Neural-network predictions

ML-RPBE run on CaHgC4 (P6/mmm), (11-22) surface finished: adsorption energy of H by RPBE = -0.12 eV
ML-DFT (r2SCAN) run on amorphous SiO2/HfO2 interface modified by an oxide layer of 50 at.% Eu and 50 at.% Ho on a cation basis (remark: a learned potential made the glass; this method failed a lab check; the HfO2 is largely crystalline) finished: threshold shift = -0.395 V